Surrogate-model predictions

ML-HSE06 run on monoclinic HfO2, single Mo atom replacing Hf immediately neighbouring substitutional Si on the Hf site finished: binding energy of the complex formed via Mo_Hf(-1) + Si_Hf(-1) → Mo_Hf–Si_Hf(-2) = 0 eV
ML-predicted HSE06 run on alpha-GaN, complex of interstitial F and an extra, interstitial N atom finished: equilibrium binding energy at mid-gap = 1.08 eV